Estimated by a model fitted to DFT

ML-estimated r2SCAN predicts that the +2 state of the W_Zn–V_Zn complex in zinc-blende ZnTe has a migration barrier of 1.84 eV.
surrogate HSE06 predicts that the 1NN complex of an extra F atom between lattice sites with In occupying one B site in h-BN (P63/mmc) has a binding energy (Fermi level at the valence band's top) of 0.83 eV.